Estimated by a model fitted to DFT

bixbyite In2O3, Al on In's site next to interstitial K
functional: ML-estimated HSE06
binding energy (positive if they attract) (Al_In(0) + K_i(+1) → Al_In–K_i(+1)): 0.27 eV

alpha-Al2O3 (R-3c), nearest-neighbor pair of Sn at an Al site and Cd replacing an Al atom
functional: ML-predicted HSE06
energy gain upon Cd_Al(-1) + Sn_Al(+1) → Cd_Al–Sn_Al(0): 0.59 eV

β-Si3N4 (P63/m), B_Si-Sn_Si complex
functional: ML-estimated HSE06
energy gain upon B_Si(-1) + Sn_Si(-2) → B_Si–Sn_Si(-3): -0.59 eV

rutile GeO2, nearest-neighbour configuration of a single I atom replacing O and C occupying one Ge site
functional: ML-predicted HSE06
pair binding energy for a Fermi level at mid-gap: 1.42 eV

diamond, nearest-neighbour pair of a single Al atom replacing C and a single Sr atom replacing C
functional: ML-predicted HSE06
binding energy (positive if they attract) (Al_C(-1) + Sr_C(-1) → Al_C–Sr_C(-2)): 0.85 eV

monoclinic ZrO2 (P21/c), substitutional Nb on the Zr sublattice next to a Ta atom occupying a Zr site
functional: surrogate HSE06
stabilization energy of the pair in Nb_Zr(0) + Ta_Zr(+1) → Nb_Zr–Ta_Zr(+1): 0.06 eV

zinc-blende InP (F-43m), Ga_P-N_P complex
functional: surrogate HSE06
binding energy (positive if they attract) (Ga_P(+2) + N_P(0) → Ga_P–N_P(+2)): 0.46 eV

β-Ga2O3 (C2/m), Ti on Ga's site next to interstitial Ga
functional: ML-predicted HSE06
stabilization energy of the pair in Ti_Ga(0) + Ga_i(+3) → Ti_Ga–Ga_i(+3): 0.41 eV

rutile (TiO2), interstitial hydrogen atom adjacent to an interstitial vanadium atom
functional: ML-estimated HSE06 hybrid DFT
binding energy of the complex (energy cost of separating the pair) for H_i^+ + vanadium_i^0 ⇌ (H_i-vanadium_i)^+: 0.23 eV

silicon, nearest-neighbour configuration of an extra Na atom between lattice sites and one Zn atom in place of a host Si atom
functional: surrogate HSE06
binding energy with the Fermi level at the conduction band's bottom: 1.12 eV

wurtzite GaN (P63mc), Fe in place of one Ga atom paired with W on the Ga site
functional: ML-HSE06
energy released by the reaction Fe_Ga(-1) + W_Ga(+1) → Fe_Ga–W_Ga(0): 0.73 eV

alpha-SnO (P4/nmm), F interstitial with a single Sr atom replacing Sn as its nearest neighbour
functional: estimated HSE06
binding energy at E_F = the conduction band's bottom: 0.55 eV